Rough figures, taken from calculations and perturbed at random

With approximate hybrid DFT (HSE06), we obtain for Sr on Hf's site next to Ti on Hf's site in HfO2 in Pca21 (remark: the host may rearrange around Sr_Hf–Ti_Hf(+1); the host may rearrange around Sr_Hf–Ti_Hf(0)) a transition level above valence band (+1/0) of 1.46 eV.
With approximate hybrid DFT (HSE06), we obtain for the (Ga_Si + C_i) complex in 4H-SiC a binding energy (positive if they attract) (Ga_Si(-1) + C_i(+1) → Ga_Si–C_i(0)) of 1.04 eV.